Surrogate-model predictions

ML-estimated r²SCAN+rVV10 run on orthorhombic SrN6(011)/cubic CsPbBr3(110) interface finished: work of separation per unit area = 0.34 J m-2